Pr4V5Si4O22 (P-1) | ML-HSE06 (remark: 4f levels left out) | predicted bandgap energy: 1.2 eV